Surrogate-model predictions

[ML-DFT-HSE06] baddeleyite (ZrO2), B–vacancy defect pair (B_Zr–Vac_Zr): binding energy (positive if they attract) (between neutral defects) = 1.16 eV